Crystal; Symmetry; Case; Theory; Remark; Result
CrMnInC; P-3m1; -; ML-r2SCAN; -; E_f -0.05 eV per atom
InSc5Ta4; P4/mmm; -; ML-r2SCAN; -; shear modulus of elasticity 41.6 GPa
CoSSe; P2_13; -; ML-r2SCAN; without LO-TO splitting; highest Γ-point phonon frequency 348 cm-1
amorphous SiO2/HfO2 gate stack with 75% Sr–25% Ti oxide dipole layer; -; -; ML-r2SCAN; "a learned potential made the glass; this method failed a lab check; the HfO2 is largely crystalline"; gate threshold voltage shift -0.921 V
a-ZrO2/AlCd interface; -; -; ML-r2SCAN; a learned potential made the glass; unrelaxed work of separation 1.57 J m⁻²
Ag2MgSnTe4; I-4; -; ML-r2SCAN; -; hole effective mass 0.56 m₀
Fe2TeO6; Pbcn; neutral O vacancy, O-rich; ML-r2SCAN; -; formation enthalpy 2.55 eV
interface of In0.375Ga0.625As0.5P0.5 with Al0.3125Ga0.6875As (substrate: GaAs(001)); -; -; ML-HSE06 + SOC; this method failed a lab check; barrier height for holes going from In0.375Ga0.625As0.5P0.5 to Al0.3125Ga0.6875As 0.02 eV
AsGa; P6_3mc; substitutional silicon impurity at the arsenic site (Si_As), growth conditions giving the lowest defect formation energy; ML-r²SCAN with HSE06 band edges; further charges may be stable; E_form (EF at midgap) 0.17 eV
AlGa3S8Zn2; P-1; -; ML-r2SCAN; -; bulk modulus K 53 GPa
Ti(0001) on Ta2Si(101) (CuAl2 structure); -; -; ML-r²SCAN+rVV10; this method failed a lab check; work of separation W_sep 4.70 J m⁻²
glassy tin indium aluminum oxide (In/(Sn+In+Al) = 0.27, Al/(Sn+In+Al) = 0.2); -; -; ML-r2SCAN; a learned potential made the glass; static dielectric constant ε0 14.1
a-SiO2/Ir3La interface; -; -; ML-r2SCAN; a learned potential made the glass; unrelaxed work of separation 1.39 J m⁻²
Ba3Cu2O9RbY3(001) surface; Cm; -; an ML model of the study of adsorption in HSE06+D4 (starting from r²SCAN+rVV10's structures); -; S adsorption energy (HSE06+D4) -0.82 eV
V3Pt contact on CdSe(000-1); -; -; ML-r2SCAN; -; interfacial energy γ 0.89 J m⁻²
C5Hf2Sc4; R-3m; -; ML-r2SCAN; -; bulk modulus K 154 GPa
Au2Ga contact on AlN(0001); -; -; ML-r²SCAN with HSE06 band edges; this method failed a lab check; ΦBn 2.48 eV
Al4B7Ga14H3N26; Imm2; -; ML-HSE06; -; predicted band gap Eg 3.85 eV
Cd4Se3Te; R3m; interstitial hydrogen atom (H_i); ML-r²SCAN+rVV10 with HSE06 band edges; further charges may be stable; (+/0) thermodynamic transition level above the valence band edge 0.88 eV
CrCsO3SeSi(001) surface; P-1; -; ML-r2SCAN; -; valence band maximum below the vacuum level 3.16 eV
amorphous Ge36S46Al18; -; -; ML-r²SCAN+rVV10; a learned potential made the glass; energy of formation -0.53 eV per atom
glassy zinc tin aluminum gallium oxide (Sn/(Zn+Sn+Al+Ga) = 0.3, Al/(Zn+Sn+Al+Ga) = 0.27, Ga/(Zn+Sn+Al+Ga) = 0.11); -; -; ML-r2SCAN; a learned potential made the glass; static dielectric constant ε0 12.4
WN contact on InGaP2(110); -; -; ML-r²SCAN with HSE06 band edges; this method failed a lab check; ΦBn 0.64 eV
HNaO; Pbcm; -; ML-r2SCAN; -; E_f -1.44 eV per atom